## Y$_5$InPb$_3$ (P6$_3$/mcm, hexagonal), (10-10) surface plane
ML-r²SCAN results
surface energy: 0.94 J/m²

## W5Zn3 (I4/mcm), (100) surface
ML-r²SCAN results
surface energy: 2.59 J/m²